Within ML-r²SCAN+rVV10, a film of Sb (0001) on Zr-terminated Zr$_{2}$SnC (0001) (remark: this method failed a lab check) is found to have a work of separation of 2.1 J/m². Within ML-GGA-PBEsol, intermetallic HfPt$_{3}$Cu$_{2}$Zn$_{12}$ (space group Imm2) is found to have a bulk modulus of 142 GPa. $\mathrm{Nb_{O}}$ in tungsten dichloride dioxide (WO$_{2}$Cl$_{2}$) (space group Pmc2$_{1}$) was studied in ML-r²SCAN+rVV10 with HSE06 band edges (remark: further charges may be stable), where its transition level above valence band (0/-1) equals 3.0 eV. amorphous SiO2/HfO2 with an oxide layer of 50% Ba and 50% Lu, at 10.9×10¹⁴ cations/cm² was studied in ML-r²SCAN (remark: a learned potential made the glass; this method failed a lab check; the HfO2 is largely crystalline), where its threshold shift equals -0.87 V. a-AlHfMgO$_{x}$N$_{y}$ (Al:Hf:Mg = 62:34:4, O:N = 80:20) was studied in ML-r²SCAN (remark: a learned potential made the glass), where its static dielectric constant equals 13. $\mathrm{V_{Rb}}^{×}$ in rubidium copper oxide (RbCuO) (space group I4/mmm) (in the rubidium-rich limit) was studied in ML-r²SCAN, where its formation energy equals 2.5 eV. Within ML-HSE, Ir$_{2}$Si$_{2}$O$_{7}$ (space group C2/m) is found to have an estimated band gap of 3.0 eV. $\mathrm{Mg_{Al}}$ in Zn$_{2}$AlO$_{2}$N (space group Cmc2$_{1}$) was studied in ML-HSE (remark: further charges may be stable), where its transition level above valence band (0/-1) equals 1.1 eV. Within ML-r²SCAN+rVV10, ZnF$_{2}$ (100) (P4$_{2}$/mnm)/SrTiO$_{3}$ (100) (Pm-3m) (remark: this method failed a lab check) is found to have a work of separation of 1.2 J/m². Within ML-r²SCAN+rVV10, amorphous B58La22Hf20 oxynitride with 23% N (remark: a learned potential made the glass) is found to have a formation energy of -2.7 eV/atom. Within ML-r²SCAN, a stack with a mixed oxide of polonium (75%) and gadolinium (25%) between amorphous SiO$_{2}$ and amorphous HfO$_{2}$ (remark: a learned potential made the glass; this method failed a lab check; the HfO2 is largely crystalline) is found to have a threshold shift of -0.80 V. Within ML-HSE, CaBi3Cu4W8O32 (space group P-1) is found to have a formation energy of -1.8 eV/atom. Within ML-HSE, a-Sr$_{0.54}$Al$_{0.26}$Si$_{0.2}$O$_{1.33}$ (remark: a learned potential made the glass) is found to have an estimated gap with tail states of 4.8 eV. the crystalline Rh$_{3}$Pt/amorphous Al$_{2}$O$_{3}$ interface was studied in ML-r²SCAN (remark: a learned potential made the glass), where its unrelaxed work of separation equals 1.2 J/m². The (010) face of cesium aluminum titanium oxide (Cs$_{3}$AlTi$_{2}$O$_{7}$) (space group C2/c) (from the bulk band edges) was studied in ML-HSE, where its ionization energy equals 4.9 eV. In$_{0.5}$Ga$_{0.5}$As$_{0.9375}$Sb$_{0.0625}$/In$_{0.1875}$Al$_{0.3125}$Ga$_{0.5}$P, (001) orientation, at the in-plane lattice constant of AlAs was studied in ML-HSE06 with spin–orbit coupling (remark: this method failed a lab check), where its electron barrier from the first layer into the second equals 0.5 eV. Within ML-r²SCAN, calcium titanium oxide (Ca$_{3}$Ti$_{2}$O$_{7}$) (space group Cmmm) is found to have an electronic permittivity by r2SCAN of 5.0. Within ML-r²SCAN+rVV10 with HSE06 band edges, YPt$_{2}$ (111) (Fd-3m)/AgScO$_{2}$ (0001) (R-3m) (remark: this method failed a lab check) is found to have an electron barrier of 0.8 eV. The (0001) face of copper rhodium germanide (CuRh$_{3}$Ge$_{2}$) (space group P-3m1) was studied in ML-r²SCAN, where its surface energy equals 1.4 J/m2. Within ML-r²SCAN with HSE06 band edges, a film of Zr$_{3}$Ir on GaP (100) (remark: this method failed a lab check) is found to have an electron barrier of 1.0 eV. Within ML-r²SCAN, Ti2Ni2GaBi (space group I-42d) (at 300 K) is found to have an isotopically pure lattice thermal conductivity of 10 W/(m K). Within ML-r²SCAN+rVV10, a-Zr$_{0.43}$Bi$_{0.4}$Te$_{0.17}$O$_{1.8}$ (remark: a learned potential made the glass) is found to have a density of 6.6 g/cm³. Within ML-r²SCAN+rVV10, AsS$_{5}$Cl (space group P1) is found to have a mean electron effective mass of 1.3 m_e. Nd6Y12Cr2WO36 (space group R-3) was studied in ML-r²SCAN, where its mean lattice thermal conductivity with one isotope of each element at 300 K by the Boltzmann equation in r2SCAN equals 2.4 W/(m K). $\mathrm{N_{O}}$ in Cd$_{5}$OS$_{4}$ (space group I-4m2) was studied in ML-HSE (remark: further charges may be stable), where its transition level above valence band (0/-1) equals 1.5 eV. the intermetallic TlBi$_{2}$ (311) surface (space group Fd-3m) was studied in ML-r²SCAN+rVV10, where its surface energy equals 0.4 J/m2. K$_{2}$Na$_{2}$B$_{10}$O$_{17}$ (space group C2/m) was studied in ML-r²SCAN+rVV10, where its formation energy equals -2.6 eV/atom. Within ML-r²SCAN+rVV10, Pnma NiGe(101) on F-43m ScNiSb(110) (remark: this method failed a lab check) is found to have a work of separation of 2.5 J/m². Within ML-r²SCAN+rVV10, C6H16F2N2O6SU (space group P-1) is found to have a hole mass of 16 m_e. a-Ga$_{0.09}$Si$_{0.22}$Te$_{0.12}$Se$_{0.57}$ was studied in ML-r²SCAN+rVV10 (remark: a learned potential made the glass), where its formation energy equals -0.3 eV/atom. Within ML-r²SCAN+U and HSE06, MgV2O(PO4)2 (space group I-42d) is found to have an electronic permittivity of 3.1. Within ML-r²SCAN, intermetallic SrRhBi (space group P2$_{1}$/c) is found to have a phonon-limited resistivity at 300 K of 97 μΩ cm.